At the ML-r2SCAN level, SrBa3GeTeI2O8 (No. 146) shows a static permittivity of 16.0. According to ML-r2SCAN+U and HSE06, Bi2CoCrMn2NaF18 (No. 8) has a static permittivity of 11.5. At the ML-PBE0 level, Be6Si5O12 (I-43m) shows a static permittivity of 6.08. At the ML-r2SCAN level, Ba6ScGaB6O18 (No. 148) shows a static permittivity of 11.5. At the ML-r2SCAN level, Ba2Pd3O8 (R-3m) shows a static permittivity of 11.6. According to ML-r2SCAN+U, with HSE06's ε∞, Co5U3Sb2O30 (No. 149) has a static permittivity of 9.8. According to ML-r2SCAN, TlSb4F13 (No. 82) has a static permittivity of 19.8. At the ML-r2SCAN level, RhY11F36 (No. 1) shows a static permittivity of 10.0.